crystal, symmetry, case, theory, result
GdB3S6, "P21/m, no. 11", at 300 K, ML-r2SCAN, kL (no isotope scattering) 3.5 W/mK
CaCdSeS, "Cmcm, no. 63", temperature: 300, ML-r2SCAN+rVV10, direction-averaged phonon thermal conductivity of the isotopically pure crystal at 300 K from the Boltzmann transport equation with r2SCAN 1.87 W/mK
Ba2AlNbO6, "Fm-3m, no. 225", temperature: 300, ML-r2SCAN, direction-averaged phonon thermal conductivity of the isotopically pure crystal at 300 K from the Boltzmann transport equation with r2SCAN 9.0 W/mK
CsRhTe2, "R-3m, no. 166", at 300 K, ML-r2SCAN+rVV10, kL (no isotope scattering) 4.0 W/mK
BaSi2O5, "C2/m, no. 12", at 300 K, ML-r2SCAN, kL (no isotope scattering) 2.47 W/mK
Sb2S6O21, "P-1, no. 2", -, ML-r2SCAN, direction-averaged phonon thermal conductivity of the isotopically pure crystal at 300 K from the Boltzmann transport equation with r2SCAN 0.76 W/mK
Ca5Zn6Ge2N10, P21/m, -, ML-r2SCAN, direction-averaged phonon thermal conductivity of the isotopically pure crystal at 300 K from the Boltzmann transport equation with r2SCAN 3.05 W/mK
PoTe2, "P-3m1, no. 164", -, ML-r2SCAN+rVV10, direction-averaged phonon thermal conductivity of the isotopically pure crystal at 300 K from the Boltzmann transport equation with r2SCAN 2.87 W/mK
olivine-type Mg2GeS4, -, at 300 K, ML-r2SCAN+rVV10, kL (no isotope scattering) 4.6 W/mK
ordered BeSe0.5S0.5, "R-3m, no. 166", -, ML-r2SCAN, direction-averaged phonon thermal conductivity of the isotopically pure crystal at 300 K from the Boltzmann transport equation with r2SCAN 40 W/mK
YZnAsO, P4/nmm, -, ML-r2SCAN+rVV10, direction-averaged phonon thermal conductivity of the isotopically pure crystal at 300 K from the Boltzmann transport equation with r2SCAN 6.0 W/mK
K2CdTiPo4, "I-42m, no. 121", -, ML-r2SCAN+rVV10, direction-averaged phonon thermal conductivity of the isotopically pure crystal at 300 K from the Boltzmann transport equation with r2SCAN 0.56 W/mK
Fe3GaO6, "Pna21, no. 33", temperature: 300, ML-r2SCAN, direction-averaged phonon thermal conductivity of the isotopically pure crystal at 300 K from the Boltzmann transport equation with r2SCAN 4.9 W/mK
pyrochlore Lu2Mn2O7, -, at 300 K, ML-r2SCAN+U, kL (no isotope scattering) 4.1 W/mK
BaHgGeS4, "Ama2, no. 40", at 300 K, ML-r2SCAN+rVV10, kL (no isotope scattering) 0.92 W/mK
cubic AlSb, -, temperature: 300, ML-r2SCAN, direction-averaged phonon thermal conductivity of the isotopically pure crystal at 300 K from the Boltzmann transport equation with r2SCAN 63 W/mK